Rough figures, taken from calculations and perturbed at random.

Approximate r²SCAN+rVV10 with HSE06 band edges | the cubic HfO2(111)/rhombohedral KLaO2(0001) heterojunction | conduction band offset (film relative to the substrate) | about -4.4 eV
In the approximate HSE06 description of C on N's site next to interstitial H in BN (F-43m), the metastable transition level ε(-/2-) measured down from the CBM is about 1.41 eV.
Approximate HSE06 metastable transition level ε(-/2-) measured from the VBM for F on O's site next to Ti on Hf's site in HfSiO4 (I41/amd): 7.2 eV.
Modelling interstitial Zr (Zr_{i}) diffusion in corundum Al2O3 (q=+2) with approximate r²SCAN, one finds that the upper-bound estimate of the three-dimensional migration energy barrier is about 3.2 eV.
Checked the approximate r²SCAN+rVV10 W_sep for orthorhombic ScGe(010) covered by trigonal Ti2O(01-11) and got about 2.23 J/m².
Within the approximate r²SCAN with HSE06 band edges approximation, the barrier height Φ_Bn for Ga2AsP(001) with a GdSi overlayer (remark: this method failed a lab check: a barrier's change between two contacts on one III–V crystal; this method failed a lab check: a barrier's change between two nitrides or other such compounds on Si or Ge; 4f levels left out) takes the value about 1.1 eV.
In the case of As substituting for Si in plane 4 (site 4, 4 Si neighbors) at the a-Ti0.50Si0.50/Si interface, sample 15, the impurity segregation energy from the bulk from approximate r²SCAN (Ansatz, on VASP's structure) is -0.7 eV.
According to approximate r²SCAN, the complex binding energy for Zn_{Al}^{-} + Zr_{Al}^{0} -> (Zn_{Al}–Zr_{Al})^{-} (positive if bound) for the Zn_{Al}–Zr_{Al} complex in wurtzite AlN (P6_3mc) equals about 0.1 eV.
We report the approximate PBE0 transition level ε(+/0) measured from the VBM for S on O's site next to W on Hf's site in monoclinic HfO2 (P21/c) (remark: a level of S_O–W_Hf may be missing) as about 4.04 eV.
[approximate r²SCAN] The E_seg (from bulk Si) for Bi in place of Ge or Si at the interface of Ge on Si(001) (1.69×10¹⁴ per cm²) is 0.07 eV.
At the approximate HSE06 + SOC level, the valence band offset (first layer relative to the second layer) for GaP/In0.375Al0.625P on GaP(001) is 0.3 eV.
